Crystal & Method & Remark & n-type Schottky barrier height [eV] \\
\hline
Cr(110)/1L Sb$_{2}$Te$_{3}$ contact & ML-r2SCAN+rVV10 with HSE06 band edges & this method failed a lab check & -0.2 \\